Q: What does ML-r2SCAN with HSE06 band edges give for Sn on In's site in In6TeO12 in R-3 (remark: further charges may be stable)?
A: The (+/0) thermodynamic transition level below the conduction band edge is 0.0 eV.

Task: estimate the ML-r2SCAN+rVV10 with HSE06 band edges result for F on S's site in HfS2 in P-3m1 (remark: further charges may be stable).
Answer: (+/0) thermodynamic transition level below the conduction band edge 0.0 eV

Task: estimate the ML-DD-RSH-CAM result for Ti on Hf's site in Hf3GeO8 in I-42m (remark: further charges may be stable).
Answer: (+/0) thermodynamic transition level below the conduction band edge 5.9 eV

Q: What does ML-DFT-HSE06 give for a Ga monovacancy (V(Ga)) in CaGaON in Pca21 (remark: further charges may be stable)?
A: The (+/0) thermodynamic transition level below the conduction band edge is 2.1 eV.

Q: What does ML-DD-RSH-CAM give for a H interstitial (H(i)) in Zn2HfO4 in Cmmm (remark: further charges may be stable)?
A: The (+/0) thermodynamic transition level below the conduction band edge is 0.5 eV.

Task: estimate the ML-DD-RSH-CAM result for O on the Sc site (O(Sc)) in Y3ScO6 in Ibca (remark: further charges may be stable).
Answer: (+/0) thermodynamic transition level below the conduction band edge 4.8 eV

Q: What does ML-r2SCAN with HSE06 band edges give for Y incorporated on the Ho sublattice (Y(Ho)) in holmium pyrogermanate in C2/m (remark: further charges may be stable; 4f levels left out)?
A: The (+/0) thermodynamic transition level below the conduction band edge is 4.9 eV.

Task: estimate the ML-r2SCAN with HSE06 band edges result for Sn on In's site in InAlN2 in Pmc21 (remark: further charges may be stable).
Answer: (+/0) thermodynamic transition level below the conduction band edge 0.0 eV